Estimates from a network trained on simulations for possibly hypothetical materials (not calculations)

We ran ML-r2SCAN+rVV10 on a-(ZrO2)0.449(HfO2)0.316(TiO2)0.214(La2O3)0.02 (remark: a learned potential made the glass) and found that its energy of formation is -3.62 eV atom⁻¹.